ML-r²SCAN+rVV10 with HSE06 band edges gives Y₂MoO₆(100)/MgAl₂O₄(100) a valence-band offset (Y₂MoO₆ minus MgAl₂O₄) of 1.02 eV.

ML-DD-RSH-CAM with spin-orbit coupling predicts that LiAl₃GeN₂ (#156) has an estimated bandgap energy of 0.73 eV.

an ML model of a dielectric-dependent hybrid+SOC predicts that the interface of β-Ga₂O₃ with β-(AlₓGa₁₋ₓ)₂O₃ (x = 0.625) on a (001) β-AlGaO₃ substrate (remark: this method failed a lab check) has a valence-band offset (β-Ga₂O₃ minus β-Al₁.₂₅Ga₀.₇₅O₃) of 0.20 eV.

ML-r2SCAN predicts that a (103) slab of intermetallic Ba₂CaIr (#71) has a specific surface energy of 0.34 J m⁻².

ML-HSE06 predicts that CsK₂C₃O₆ (#55) has a high-frequency dielectric constant of 2.29.

ML-r²SCAN+rVV10 gives amorphous La56Hf23Zr21 oxide (remark: a learned potential made the glass) a per-atom formation energy of -3.75 eV/atom.

ML-HSE06+SOC gives the interface of In₀.₂₅Al₀.₅₆₂₅Ga₀.₁₈₇₅As with InAs₁₋ₓPₓ (x = 0.625) on a (001) InP substrate (remark: this method failed a lab check) a valence-band offset (In₀.₂₅Al₀.₅₆₂₅Ga₀.₁₈₇₅As minus InAs₀.₃₇₅P₀.₆₂₅) of -0.01 eV.

ML-HSE06 predicts that a (102) slab of lanthanum niobium oxide La₃NbO₇ (#2) (from the bulk band edges) has an ionization energy of 6.70 eV.

ML-r²SCAN+U and HSE06 predicts that MnAl2O4 (Cm) has a static k value of 10.1.

ML-r2SCAN predicts that a neutral C vacancy in Li₃GeB₄Mo₂C₅ (#10) (carbon-rich environment) has a defect formation energy of 2.08 eV.

ML-r²SCAN+rVV10 gives ThIr₅(101̄0) with a Nb₃Ge(110) overlayer, lattice match 4 (remark: this method failed a lab check) a work of separation of 5.67 J m⁻².

ML-r2SCAN predicts that the interface between MoN and AlSb(001) has an interface energy E_int of -3.23 J m⁻².

ML-r²SCAN+rVV10 gives the Rh(001)–VSi-terminated A15-structured V₃Si(001) interface (remark: this method failed a lab check) a work of separation of 5.70 J m⁻².

ML-r2SCAN predicts that CsNa₂AsSeO₆ (#2) has a static k value of 6.34.

ML-r2SCAN predicts that a (111) slab of barium gadolinium manganese oxide BaGd₂Mn₂O₇ (#136) has a specific surface energy of 1.11 J m⁻².

ML-r2SCAN predicts that tungsten-tantalum-zinc metallic glass (74 at.% W, 18 at.% Ta and 8 at.% Zn) (remark: a learned potential made the glass) has a per-atom formation energy of 0.36 eV/atom.

ML-r2SCAN predicts that CuSF₆ (#2) has an enthalpy of formation of -1.76 eV/atom.

ML-r2SCAN gives the (010) surface of SrScAlSiO6 (P21/c) a specific surface energy of 1.19 J m⁻².

ML-HSE06+SOC gives the interface of InAs₁₋ₓSbₓ (x = 0.25) with AlAs₁₋ₓSbₓ (x = 0.75) on a (001) GaSb substrate (remark: this method failed a lab check) a valence-band offset (InAs₀.₇₅Sb₀.₂₅ minus AlAs₀.₂₅Sb₀.₇₅) of 0.18 eV.

ML-r²SCAN and HSE06 gives MgBe₂(PO₄)₂ (#14) a high-frequency dielectric constant of 2.45.

ML-r²SCAN+rVV10 predicts that BaB₂O₄(112̄0) with a WSi₂(001) overlayer (remark: this method failed a lab check) has a work of separation of 0.93 J m⁻².

ML-HSE06 predicts that a (100) slab of MoCuO₂(O₂) (#2) (from the bulk band edges) has an ionization energy of 8.45 eV.

ML-r²SCAN+rVV10 gives Na2In3GaAu6 (Im-3m) a compression modulus of 78 GPa.

ML-r2SCAN gives the interface between TiIr₃ and Si(111) an interface energy E_int of -0.17 J m⁻².

ML-r²SCAN+rVV10 gives SrTiO₃(100) with a XeF₂(101) overlayer (remark: this method failed a lab check) a work of separation of 0.65 J m⁻².

ML-r²SCAN with HSE06 band edges gives F on O's site in BaMg3(CO3)4 (R32) (remark: further charges may be stable) a donor level (0/+) above E_v of 3.64 eV.

ML-HSE06 gives the rhodium iridium tantalum oxide RhIrTaO₆ (#102) an estimated bandgap energy of 1.31 eV.

ML-r2SCAN predicts that the barium calcium gallium oxide Ba₂CaGa₆O₁₂ (#148) (remark: without LO-TO splitting) has a highest optical phonon frequency at Γ of 787 1/cm.

ML-HSE06+SOC predicts that In0.375Al0.5Ga0.125As0.5625P0.4375/Zn0.9375Mg0.0625Se on GaAs(001) (remark: this method failed a lab check) has a valence-band offset (In₀.₃₇₅Al₀.₅Ga₀.₁₂₅As₀.₅₆₂₅P₀.₄₃₇₅ minus Zn₀.₉₃₇₅Mg₀.₀₆₂₅Se) of 0.61 eV.

ML-PBEsol predicts that a (101) slab of intermetallic Ni₂RhGa (#123) has a specific surface energy of 2.19 J m⁻².

ML-r²SCAN with HSE06 band edges gives a Ni-on-C substitution in Al₃BC₃ (#161) (in the growth limit that most favours this defect) (remark: further charges may be stable) a formation energy with the Fermi level at midgap of 3.27 eV.

ML-HSE06 gives SnSe₂O₆ (#162) an estimated bandgap energy of 3.34 eV.